Learned estimates of DFT results for materials that may not exist (not simulated directly)

[ML-r2SCAN] Hf6Fe9Sn6C7 (P63/mmc): volume-normalized absorption cross section of a small nanosphere in water (400–700 nm) = 12.9 μm²/μm³
[ML-HSE06] Ge1 Na1 Rb1 Te4 Zn1 (#23): predicted minimum direct band gap = 1.28 eV
[ML-r2SCAN+rVV10] CuPd(110) on ZnAl2O4(001) (spinel structure) (remark: this method failed a lab check): work of adhesion (capped at twice the metal surface energy) = 1.08 J m-2
[ML-r2SCAN] Ag1 Au1 Y1 Zn1 (#166): ρ·λ = 12.1 ×10⁻¹⁶ Ω m²
[ML-r2SCAN] cesium bromate (#157): specific heat at constant volume at 298 K = 0.383 J/g·K
[ML-r2SCAN+rVV10] Bi4 Sn12 Te19 Zr1 (#26): first (lowest) plasmon energy = 15.3 eV
[ML-r2SCAN+rVV10] trigonal La2O3 (0001)/trigonal Ac2O3 (0001) stack: shortest nearest-neighbor distance across the interface = 2.42 Å
[ML-r2SCAN+rVV10 with HSE06 band edges] P63/mmc Ta2GaC(0001) on Fm-3m NaF(100) (remark: this method failed a lab check): hole injection barrier = 6.57 eV